Calculated results with some random noise added

We ran approximate HSE06 on a nearest-neighbor pair of a Cu interstitial and N in place of one O atom in α-Al2O3 and found that its binding energy of the complex formed via N_O(+1) + Cu_i(+2) → N_O–Cu_i(+3) is -0.09 eV.
When the Ge_Si-H_i pair in 4H-SiC is calculated with approximate HSE06, the (+1/-1) level measured from the valence band maximum is 1.71 eV.
We ran approximate HSE06 on an O_i interstitial beside an Al_Zn substitution in crystalline InGaZnO4, with Ga and Zn ordered in rows and found that its binding energy (attraction positive) for Al_Zn(+1) + O_i(-2) → Al_Zn–O_i(-1) is 1.62 eV.
When interstitial Sb diffusion in HfZrO4 in Pc (ordered ferroelectric, charge -1) is calculated with approximate r2SCAN (remark: In r2SCAN a form with the displaced host atom further from the guest, or the host further rearranged, lies up to 0.4 eV below the lowest compact form), the migration barrier (along [0 0 1]) is 1.18 eV.
When Li on Mg's site next to a vacancy of O in rock-salt MgO is calculated with approximate HSE06, the 0/-1 charge-state transition energy above the VBM is 4.43 eV.
We ran approximate HSE06 on one Si atom in place of a host Hf atom with one N atom in place of a host O atom as its nearest neighbour in hafnon, HfSiO4 and found that its 0/-1 thermodynamic level below the CBM is 4.75 eV.
When the 1NN complex of a vacancy on the Cd sublattice with Ga substituting for Cd in zinc-blende CdTe is calculated with approximate HSE06, the binding energy for Ga_Cd(+1) + v_Cd(0) → Ga_Cd–v_Cd(+1) is 0.2 eV.
When migration of interstitial Mg in HfO2 in Pca21 (polar orthorhombic, charge +2) is calculated with approximate HSE06, the hopping barrier for long-range diffusion (along [0 0 1]) is 2.53 eV.
We ran approximate HSE06 on the Cu interstitial carrying total charge +1 in GaN (wurtzite) and found that its migration barrier (within the (0 0 1) plane) is 1.02 eV.
We ran approximate HSE06 on S on N's site next to interstitial N in wurtzite AlN in P63mc and found that its binding energy of the complex formed via S_N(+1) + N_i(0) → S_N–N_i(+1) is -0.6 eV.
We ran approximate r2SCAN on Fe(i) carrying total charge +2 in SnO2 in P42/mnm (rutile, unpaired electrons: 4) (remark: In r2SCAN, at the highest saddle, a mostly filled level lies 0.29 eV above the host's conduction edge, so with that method's gap the defect may not hold this charge there) and found that its migration barrier (along [0 0 1]) is 0.53 eV.
We ran approximate HSE06 on F on O's site next to Mg on Sc's site in cubic Sc2O3 in Ia-3 and found that its complex binding energy for total charge 0 is -0.04 eV.
When the Cl_O–V_O complex in the +3 charge state in anatase TiO2 is calculated with approximate HSE06 (remark: The r2SCAN search in 96 sites also met a path whose top is at only about 1.5 eV), the migration barrier (in all three dimensions) is 1.53 eV.
We ran approximate HSE06 on a complex of the N_O substitutional defect and the Cl_O substitutional defect at nearest-neighbour separation in monoclinic ZrO2 (remark: the host may rearrange around Cl_O–N_O(+2)) and found that its transition level above valence band (+2/0) is 2.19 eV.
When the nearest-neighbour pair of O on the N sublattice and the N vacancy in hexagonal BN is calculated with approximate HSE06 (remark: O_N–v_N(+1) has rearranged away from the named sites; O_N–v_N can rearrange into a lower defect), the ε(+2/+1) above the valence band maximum is 1.45 eV.
We ran approximate HSE06 on the In monovacancy with one Si atom in place of a host In atom as its nearest neighbour in zinc-blende InP (remark: Si_In–v_In can rearrange into a lower defect; v_In can rearrange into a lower defect) and found that its fixed-charge binding energy for Si_In(+1) + v_In(-1) → Si_In–v_In(0) is 0.59 eV.
We ran approximate HSE06 on the B_Si-Si_N pair in β-Si3N4 (remark: B_Si–Si_N can rearrange into a lower defect) and found that its +2/+1 thermodynamic level (from VBM) is 1.14 eV.
When the Mg_Al-V_O pair in rhombohedral LaAlO3 is calculated with approximate HSE06, the binding energy for Mg_Al(0) + v_O(+2) → Mg_Al–v_O(+2) is 0.79 eV.
We ran approximate HSE06 on tin replacing an indium atom next to a missing indium atom in bixbyite In2O3 and found that its binding energy for all-neutral constituents is 1.75 eV.
We ran approximate HSE06 on Zn at a Ga site beside Be on the Ga site in β-Ga2O3 and found that its neutral-state association energy is 0.86 eV.
We ran approximate r2SCAN on substitutional Cr on the Ni sublattice diffusing with a Ni vacancy in Ni (fcc) and found that its activation energy for migration (in all three dimensions) is 1.36 eV.
We ran approximate HSE06 on the +3 state of B atom at an interstitial site in zircon, ZrSiO4 and found that its long-range migration barrier (along [0 0 1]) is 0.98 eV.
When P on Si's site next to interstitial Ni in diamond cubic Si in Fd-3m is calculated with approximate HSE06, the fixed-charge binding energy for P_Si(+1) + Ni_i(0) → P_Si–Ni_i(+1) is -0.25 eV.
We ran approximate HSE06 on Ta atom at an interstitial site in charge state +5 in YOF in R-3m (rhombohedral) (remark: In r2SCAN a form with the displaced host atom further from the guest, or the host further rearranged, lies up to 0.3 eV below the lowest compact form; In r2SCAN the search met a form with two or more host atoms on other elements' sites, 3.6 eV under the path's top; The r2SCAN search in 96 sites also met a path whose top is at only about 2.0 eV) and found that its migration barrier (within the (0 0 1) plane) is 4.03 eV.